Estimates, from a fitted model

For each compound: ML-estimated forbidden gap [eV]; ML-estimated average volume per atom [Å³]; ML-estimated coefficient of thermal conductivity [W/(m K)]; ML-estimated polycrystalline bulk modulus [GPa]
Ba2MnNbO6: 1.9 13.52 2.79 142
RbZnSb0.9P0.1: 1.1 32.8 1.95 28.7
MnCl2O6: 3.4 15.40 2.68 15.0
NaSc1.5Ta0.5O4: 4.8 11.88 2.91 131
CrCoBi2O6: 1.6 12.61 1.74 99
Ba4Al2Te2S5: 2.8 29.3 0.82 39.1
Cu4Tl3ZrSe6: 0.9 23.0 0.50 39.9
Sr0.4Ba0.6H2: 3.6 17.00 2.71 33.0